Output of a DFT surrogate for possibly hypothetical materials:

ML-r²SCAN+rVV10 run on non-crystalline (Y2O3)0.439(TiO2)0.36(ZnO)0.201 (remark: a learned potential made the glass) finished: E_form = -3.50 eV atom⁻¹
ML-r²SCAN+rVV10 run on non-crystalline Ge4Te23Se73 (at.%) (remark: a learned potential made the glass) finished: E_form = 0.08 eV atom⁻¹
ML-r²SCAN+rVV10 run on amorphous Ge14Sn12Te74 (remark: a learned potential made the glass) finished: E_form = 0.03 eV atom⁻¹
ML-r²SCAN+rVV10 run on non-crystalline Zr0.58Al0.42O0.82N0.65 (remark: a learned potential made the glass) finished: E_form = -2.56 eV atom⁻¹
ML-r²SCAN+rVV10 run on non-crystalline (ZrO2)0.58(WO3)0.42 (remark: a learned potential made the glass) finished: E_form = -2.96 eV atom⁻¹
ML-r²SCAN+rVV10 run on non-crystalline (P2O5)0.835(SiO2)0.165 (remark: a learned potential made the glass) finished: E_form = -2.26 eV atom⁻¹
ML-r²SCAN+rVV10 run on amorphous B54Y25Ti21 oxide (remark: a learned potential made the glass) finished: E_form = -3.08 eV atom⁻¹
ML-r²SCAN+rVV10 run on non-crystalline As5Te42S53 (at.%) (remark: a learned potential made the glass) finished: E_form = 0.12 eV atom⁻¹
ML-r²SCAN+rVV10 run on non-crystalline (Ta2O5)0.439(TeO2)0.561 (remark: a learned potential made the glass) finished: E_form = -2.34 eV atom⁻¹
ML-r2SCAN run on amorphous Fe74Hf12Ni14 (remark: a learned potential made the glass) finished: E_form = 0.04 eV atom⁻¹
ML-r²SCAN+rVV10 run on non-crystalline (HfO2)0.749(ZrO2)0.182(Y2O3)0.07 (remark: a learned potential made the glass) finished: E_form = -3.75 eV atom⁻¹
ML-r2SCAN run on amorphous W57Zr20C8Fe15 (remark: a learned potential made the glass) finished: E_form = 0.24 eV atom⁻¹